Machine-learning estimates, not calculations

Calculations on the WC-type ZrTe(10-10)/hexagonal Co(0001) interface with surrogate r²SCAN+rVV10 yield a work of separation of 1.4 J/m².